ML estimates for possibly hypothetical materials

Sn2PSe [R-3m] / ML-r²SCAN+rVV10 / ΔHf: -0.21 eV per atom
ScPd4Zn [F-43m] / ML-r2SCAN / ΔHf: -0.58 eV per atom